A fitted model's guesses for possibly hypothetical materials (not first-principles results):

compound & symmetry & system & functional & remark & result \\
\hline
interface of GaSb0.9375As0.0625 with Al0.6875In0.3125Sb, strained to InAs0.5P0.5 (001) & - & - & ML-HSE06 with spin–orbit coupling & this method failed a lab check & hole barrier from the first layer into the second 0.15 eV \\
crystalline Zr3MoC4–amorphous zirconia interface & - & - & ML-r2SCAN & a learned potential made the glass & unrelaxed work of separation 2.07 J/m² \\
hexagonal DyY3Zn2Rh & P63/m, No. 176 & - & ML-r2SCAN & 4f levels left out & estimated band gap 0.00 eV \\
orthorhombic Sr2Fe2O5 & Cmce, No. 64 & neutral O vacancy, O-rich & ML-HSE06 & - & defect formation energy 3.84 eV \\
MgGe3Se4 & R3m & - & ML-r2SCAN & - & electronic permittivity by r2SCAN 17.0 \\
cubic RbMgBS3 & P213, No. 198 & - & ML-r2SCAN & - & electronic permittivity 3.37 \\
a-Se39Te28Si22Ga11 & - & - & ML-HSE06 & a learned potential made the glass & estimated gap without tail states 2.08 eV \\
amorphous SiO2–HfO2 dielectric stack incorporating a layer of Ga–Pa–O with cation fractions of 50% Ga and 50% Pa & - & - & ML-r2SCAN & a learned potential made the glass; this method failed a lab check; the HfO2 is largely crystalline & threshold shift -0.034 V \\
rhombohedral Sc3In4 & R-3, No. 148 & (3-2-12) surface & ML-r²SCAN+rVV10 & - & work function 3.99 eV \\
PtTe/single-layer tin monoxide & - & - & ML-r²SCAN+rVV10 & - & unrelaxed work of separation 0.28 J/m² \\
PbZr0.75Ti0.25O3/BaSnO3 on Sr0.5Pb0.5Hf0.75Ti0.25O3(001) & - & - & an ML model of a dielectric-dependent hybrid with spin–orbit coupling & this method failed a lab check & hole barrier from the first layer into the second 1.47 eV \\
In0.6875Al0.3125Sb/In0.1875Ga0.8125P on Al0.75Ga0.25As(110) & - & - & ML-HSE06 with spin–orbit coupling & this method failed a lab check & hole barrier from the first layer into the second 1.61 eV \\
monoclinic AuAsO & Cm, No. 8 & - & ML-r²SCAN+rVV10 & - & plasma frequency 2.63 eV \\
Hf3Ni3AlPbAs & C2221 & - & ML-r2SCAN & - & shear modulus 83 GPa \\
CdSO4 & Cmcm & - & ML-r2SCAN & - & energy of formation -1.53 eV per atom \\
orthorhombic KRbBeBr4 & Amm2, No. 38 & - & ML-HSE06 & - & estimated band gap 5.69 eV \\
In2AsP(110)/MoNi4 interface & - & - & ML-r2SCAN & - & interface energy 0.47 J/m² \\
Ca2FeOsO6 & P21/c & (011) surface & ML-PBEsol & - & surface energy 1.36 J/m² \\
hexagonal Zr2Cu2Al3 & P63/mmc, No. 194 & (10-11) surface & ML-r2SCAN & - & surface energy 1.92 J/m² \\
BiRhTe & P213 & (201) surface & ML-r²SCAN+rVV10 & - & ionization potential 4.71 eV \\
rhombohedral Rb3Ag3MnBr8 & R-3m, No. 166 & - & ML-r²SCAN+U+rVV10 & - & estimated band gap 2.77 eV \\
rhombohedral Rb2Sc4In4O13 & R3m, No. 160 & (11-20) surface & ML-r2SCAN & - & surface energy 1.14 J/m² \\
amorphous Al69Hf31 oxynitride with 19% N & - & - & ML-r2SCAN & a learned potential made the glass & static dielectric constant 12.7 \\
W host with H solute at T = 400 K & - & - & ML-r2SCAN & - & free energy of segregation to grain boundaries -1.47 eV \\